Estimated by a model fitted to DFT

At the ML-predicted HSE06 level, Sn substituting for Ga directly beside the N interstitial in wurtzite GaN (remark: shallow levels aren't counted) shows a transition level above valence band (+2/+1) of 1.15 eV.
According to surrogate HSE06, La at a site normally held by Ga as a nearest neighbour of Ti occupying one Ga site in β-Ga2O3 (C2/m) (remark: shallow levels aren't counted) has a transition level for +2/+1 relative to the VBM of 0.3 eV.
At the ML-HSE06 level, Zn substituting for Sn beside Se on the O site in tetragonal rutile SnO2 (remark: shallow levels aren't counted) shows a +4/+2 level relative to the VBM of 0.74 eV.
According to ML-estimated HSE06, a C atom occupying a B site paired with a F atom occupying a N site in bulk hexagonal BN (remark: shallow levels aren't counted) has a E(+3/+2) − E_VBM of 0.72 eV.
At the ML-predicted HSE06 level, O on S's site next to Zn on Mo's site in bulk 2H-MoS2 (remark: shallow levels aren't counted) shows a location of ε(-1/-2) above the valence band edge of 0.66 eV.
According to ML-predicted HSE06, the first-neighbour pair formed by the Li interstitial and one N atom in place of a host O atom in orthorhombic Si2N2O (remark: shallow levels aren't counted) has a ε(0/-2) referenced to the valence band edge of 5.93 eV.
According to ML-HSE06, a Zr_Al substitution beside Te replacing a N atom in wurtzite AlN (P63mc) (remark: shallow levels aren't counted) has a thermodynamic 0/-1 level above the valence band of 5.34 eV.
According to ML-predicted HSE06, the nearest-neighbour pair of Hf substituting for W and a single Ga atom replacing W in 2H-WS2 (remark: shallow levels aren't counted) has a location of ε(0/-1) above the valence band edge of 0.17 eV.
At the ML-estimated HSE06 level, the Mo_Ga-H_i pair in zinc-blende GaSb (remark: shallow levels aren't counted) shows a 0/-1 level relative to the VBM of 0.68 eV.
According to ML-HSE06, Pd on C's site next to S on C's site in 4H-SiC (remark: shallow levels aren't counted) has a transition level above valence band (0/-1) of 3.08 eV.
According to ML-estimated HSE06, S on the Ge site beside a P_Si substitution in SiGe, ordered as zinc blende (the real alloy is random) (remark: shallow levels aren't counted) has a ε(+1/0) referenced to the valence band edge of 0.99 eV.
At the ML-predicted HSE06 level, a nearest-neighbor pair of a Ni atom at an interstitial site and F replacing an O atom in monoclinic ZrO2 (P21/c) (remark: shallow levels aren't counted) shows a transition level above valence band (+2/+1) of 2.9 eV.
At the estimated HSE06 level, the first-neighbour pair formed by Zn occupying one Ga site and Lu on the In sublattice in crystalline InGaZnO4, with Ga and Zn ordered in rows (remark: shallow levels aren't counted) shows a thermodynamic 0/-1 level above the valence band of 0.65 eV.
According to ML-HSE06, the 1NN complex of Sn at a site normally held by Si with one C atom in place of a host N atom in β-Si3N4 (remark: shallow levels aren't counted) has a -1/-3 ionization level above the VBM of 4.9 eV.
At the estimated HSE06 level, the Sc_Ga-V_Ga complex in In0.5Ga0.5As, with In and Ga in alternate (001) planes (the real alloy is mostly random) (remark: shallow levels aren't counted) shows a ε(-2/-3) above the valence band maximum of 0.61 eV.
At the estimated HSE06 level, a B_Si substitution paired with a Zn atom occupying a Si site in quartz (SiO2) (P3221) (remark: shallow levels aren't counted) shows a ε(+1/0) referenced to the valence band edge of 0.23 eV.
According to surrogate HSE06, iron replacing a lanthanum atom paired with a vacancy on the oxygen site in hexagonal La2O3 (remark: shallow levels aren't counted) has a position of the +4/+3 level above the VBM of 0.1 eV.
According to estimated HSE06, substitutional Fe on the Al site and the Be-on-Al substitution on neighbouring sites in alpha-Al2O3 (R-3c) (remark: shallow levels aren't counted) has a thermodynamic charge transition level (+2/+1) from the valence band of 0.39 eV.
At the surrogate HSE06 level, Mn on Zr's site next to Ta on Zr's site in Hf0.5Zr0.5O2 in hafnia's polar orthorhombic form, with Hf and Zr in alternate (001) planes (remark: shallow levels aren't counted) shows a ε(0/-1) above the valence band maximum of 2.62 eV.
According to ML-predicted HSE06, a single Na atom replacing Ca immediately neighbouring a single Hf atom replacing Ca in CaF2 (Fm-3m) (remark: shallow levels aren't counted) has a location of ε(-1/-2) above the valence band edge of 9.39 eV.
At the estimated HSE06 level, Ca on In's site next to interstitial Li in bixbyite In2O3 (Ia-3) (remark: shallow levels aren't counted) shows a ε(+1/0) above the valence band maximum of 0.32 eV.
According to estimated HSE06, a nearest-neighbor pair of a Fe interstitial and Be substituting for In in zinc-blende InP (remark: shallow levels aren't counted) has an energy of the +1/0 transition above the valence band top of 0.66 eV.
At the ML-predicted HSE06 level, the Ga_Sc-Mg_Sc complex in cubic Sc2O3 (remark: shallow levels aren't counted) shows a +1/0 level, VBM-referenced of 0.71 eV.
According to surrogate HSE06, the first-neighbour pair formed by Mn at a site normally held by B and substitutional S on the As site in zinc-blende BAs (remark: shallow levels aren't counted) has a +1/-1 charge-state transition energy above the VBM of 1.61 eV.